Surrogate-model predictions for possibly hypothetical materials (not simulated directly):

Calculations on orthorhombic Cu3Al(021) on top of rhombohedral GaGeTe(0001) with ML-r²SCAN+rVV10 (remark: this method failed a lab check) yield a W_sep of 0.5 J/m².